These calculated values have been blurred a little, so none is exact.

If approximate HSE06 is used for a silicon–silicon defect pair (SiGa–SiGa) in 3C-gallium phosphide, the resulting Eb (neutral defects, positive if bound) is about 0.73 eV.
In approximate r²SCAN, the energy at the top of the highest solute-atom jump associated with diffusion of germanium-site tin via germanium vacancies in rutile germanium dioxide (P42/mnm, q=-4) is about 3.57 eV.
With the approximate r²SCAN functional, the formation energy of a vacancy for Pd migration by the vacancy mechanism in Au (Fm-3m, fcc, on Au's site, paired with a vacancy of Au) works out to 0.56 eV.
For a system consisting of a carbon–nitrogen defect pair (C_i–N_C) in cubic diamond (carbon), the approximate HSE06 Eb (N_C (q = 0) + C_i (q = 0) ⇌ (N_C-C_i) (q = 0), positive if bound) is about 5.75 eV.
Going by approximate r²SCAN, the work of adhesion Wad for rigid separation for a FePb gate on a-SiO2 (remark: a learned potential made the glass) should be about 0.37 J/m^2.
The (+1/+2) defect level below the bottom of the conduction band obtained with approximate HSE06 for a hafnium–hafnium defect pair (HfAl–HfAl) in α-alumina is 2.55 eV.
As for a gallium–arsenic defect pair (GaSi–AsSi) in c-silicon, the lowest energy found at a separation of 3.85 Å relative to the nearest-neighbor pair (charge state 0) with approximate r²SCAN comes out at 0.3 eV.
If approximate HSE06 is used for Cl on O's site next to Y on Al's site in alpha-Al2O3 (R-3c) (remark: the host may rearrange around Cl_O–Y_Al(-1)), the resulting (-1/+1) defect level below the bottom of the conduction band is about -0.12 eV.
Modelling B for Si in plane 2 (site 2, with 4 Si as neighbours) at a contact of amorphous Ti0.50Si0.50 on Si, sample 10 with approximate r2SCAN (VASP, relaxed), one finds that the electron Schottky barrier shift ΔφBn is 0.32 eV.
According to approximate r²SCAN, the Eb (N_O (q = 0) + Va_O (q = +1) ⇌ (N_O-Va_O) (q = +1), positive if bound) for N on O's site next to a vacancy of O in α-quartz GeO2 (P3121) (remark: N_O–v_O(+1) has rearranged away from the named sites) equals 2.67 eV.
In the approximate r2SCAN (VASP, unrelaxed) description of Al_Si at the a-Ti0.33Si0.67/Si contact (plane 2, site 3, 4 Si neighbours, sample 1), the energy of segregation from the bulk is about -1.07 eV.
